# Surrogate-model predictions for possibly hypothetical materials (not simulated directly)

Compound & Symmetry & Case & Theory & Remark & Result \\
\hline
Bi2Te3 & C2/m & temperature: 300 & ML-r2SCAN+rVV10 & - & mean lattice thermal conductivity with one isotope of each element at 300 K by the Boltzmann equation in r2SCAN 1.01 W/(m K) \\
AgAlSe$_2$ (silver aluminium diselenide) & I$\bar{4}$2d & aluminum-on-selenium antisite defect & ML-r2SCAN+rVV10 with HSE06 band edges & further charges may be stable & transition level above valence band (+1/0) 1.21 eV \\